These calculated values have been blurred a little, so none is exact

compound, space group, case, method, remark, result
ZrO2, P21/c, "H migration by the interstitial mechanism, monoclinic, charge -1", approximate r²SCAN, -, migration barrier (within the (1 0 0) plane) 1.42 eV
silicon, -, "migration of the manganese interstitial, neutral, unpaired electrons: 3", approximate HSE06, "The lowest form's or the saddle's largest moves, in the smaller cell and then in HSE06, add up to over 0.8 Å, so HSE06's value is less sure", migration barrier (in all three dimensions) 0.31 eV